Machine-learning estimates for materials that may not exist (not calculations).

* SnGe7Te8 (R3m), interstitial H: an ML model of the study of a defect (r2SCAN+rVV10, against HSE06's band edges) (remark: further charges may be stable) defect formation energy for a midgap Fermi level, minimized over the allowed atomic chemical potentials 1.6 eV
* Y2Zr2O5Se2 (I4/mmm), oxygen vacancy, under the most favorable growth conditions for the defect: ML-r2SCAN with HSE06 band edges (remark: further charges may be stable) formation energy with the Fermi level at midgap 1.0 eV
* Cs3HSe2O8 phase III, phosphorus atom occupying an oxygen lattice site, under the most favorable growth conditions for the defect: ML-r2SCAN with HSE06 band edges (remark: further charges may be stable) formation energy with the Fermi level at midgap 6.4 eV
* SiSeS (P21/c), Zn on Si's site: an ML model of the study of a defect (r2SCAN+rVV10, against HSE06's band edges, with one trapped carrier's self-interaction removed) (remark: further charges may be stable) defect formation energy for a midgap Fermi level, minimized over the allowed atomic chemical potentials 1.5 eV
* wurtz-stannite Li2CdGeO4, oxygen vacancy, under the most favorable growth conditions for the defect: ML-r2SCAN with HSE06 band edges (remark: further charges may be stable) formation energy with the Fermi level at midgap 0.8 eV
* YF3 (yttrium(III) fluoride) (P6_3/m), zirconium atom occupying an yttrium lattice site, under the most favorable growth conditions for the defect: ML-r2SCAN with HSE06 band edges (remark: further charges may be stable) formation energy with the Fermi level at midgap -1.4 eV
* CuNb3O8 (P2_1/c), nitrogen atom occupying an oxygen lattice site, under the most favorable growth conditions for the defect: ML-r2SCAN with HSE06 band edges (remark: further charges may be stable) formation energy with the Fermi level at midgap 2.9 eV
* Al2BiP (I-42d), carbon at an interstitial site: an ML model of the study of a defect (r2SCAN+rVV10, against HSE06's band edges) (remark: further charges may be stable) defect formation energy for a midgap Fermi level, minimized over the allowed atomic chemical potentials 4.0 eV
* Cu2Ag4Sb2Te6S (P2_1/c), strontium atom occupying a silver lattice site, under the most favorable growth conditions for the defect: ML-r2SCAN+rVV10 with HSE06 band edges (remark: further charges may be stable) formation energy with the Fermi level at midgap 1.7 eV
* InS (indium(II) sulfide) (R-3m), carbon atom occupying a sulfur lattice site, under the most favorable growth conditions for the defect: ML-r2SCAN+rVV10 with HSE06 band edges (remark: further charges may be stable) formation energy with the Fermi level at midgap 3.7 eV
* Cu2CdSnTe3S (Cm), Co on Cu's site, in the growth that favours it most: ML-r2SCAN+rVV10 with HSE06 band edges (remark: further charges may be stable) formation energy with the Fermi level at midgap 0.7 eV
* CaIrTeO6 (P312), oxygen vacancy, under the most favorable growth conditions for the defect: ML-r2SCAN with HSE06 band edges (remark: further charges may be stable) formation energy with the Fermi level at midgap 1.8 eV
* Zn21Hg14TeMoSe8S28 (P1), Se vacancy, in the growth that favours it most: ML-r2SCAN with HSE06 band edges (remark: further charges may be stable) formation energy with the Fermi level at midgap 1.4 eV
* orthorhombic perovskite barium titanium oxide, hydrogen at an interstitial site: an ML model of the study of a defect (r2SCAN, against HSE06's band edges) (remark: further charges may be stable) defect formation energy for a midgap Fermi level, minimized over the allowed atomic chemical potentials 0.5 eV
* CsAs2Se3 (Pnma), fluorine atom occupying a selenium lattice site, under the most favorable growth conditions for the defect: ML-r2SCAN+rVV10 with HSE06 band edges (remark: further charges may be stable) formation energy with the Fermi level at midgap 0.9 eV
* NbO(SbO4) (P4/n), oxygen vacancy, under the most favorable growth conditions for the defect: ML-r2SCAN with HSE06 band edges (remark: further charges may be stable) formation energy with the Fermi level at midgap 0.3 eV
* ZnGeAs (C2), Zn vacancy, in the growth that favours it most: ML-r2SCAN with HSE06 band edges (remark: further charges may be stable) formation energy with the Fermi level at midgap 1.1 eV
* Bi2Al4O9 (Pbam), interstitial H, in the growth that favours it most: ML-r2SCAN with HSE06 band edges (remark: further charges may be stable) formation energy with the Fermi level at midgap 0.6 eV
* SrP2 (P21/c), interstitial H, in the growth that favours it most: ML-r2SCAN with HSE06 band edges (remark: further charges may be stable) formation energy with the Fermi level at midgap 1.4 eV
* MoS2 (molybdenum(IV) sulfide) (P6_3/mmc), nitrogen atom occupying a sulfur lattice site, under the most favorable growth conditions for the defect: ML-r2SCAN+rVV10 with HSE06 band edges (remark: further charges may be stable) formation energy with the Fermi level at midgap 1.1 eV
* MoO3 (P21/c), Re on Mo's site, in the growth that favours it most: ML-r2SCAN with HSE06 band edges (remark: further charges may be stable) formation energy with the Fermi level at midgap -0.3 eV
* ordered Cs0.75Li0.25Si (Pnma), native silicon interstitial, under the most favorable growth conditions for the defect: ML-r2SCAN with HSE06 band edges (remark: further charges may be stable) formation energy with the Fermi level at midgap 1.9 eV
* LaS2 (Pnma), F on S's site, in the growth that favours it most: ML-r2SCAN with HSE06 band edges (remark: further charges may be stable) formation energy with the Fermi level at midgap 1.1 eV
* Mg2GaSbN4 (Pmn2_1), palladium atom occupying a gallium lattice site: an ML model of the study of a defect (r2SCAN, against HSE06's band edges) (remark: further charges may be stable) defect formation energy for a midgap Fermi level, minimized over the allowed atomic chemical potentials 5.1 eV